Si (100) with a Co₂Si overlayer, with interfacial Ba; ML-r²SCAN; energy per unit interface area: 0.6 J m-2
CdZnTe₂ (001) with a NbGa₃ overlayer; ML-r²SCAN; energy per unit interface area: 1.1 J m-2
β-Ga₂O₃ (010) with a RuZn₃ overlayer; ML-r²SCAN; energy per unit interface area: 1.4 J m-2
GaP (110) with a LaPd₅ overlayer; ML-r²SCAN; energy per unit interface area: -0.1 J m-2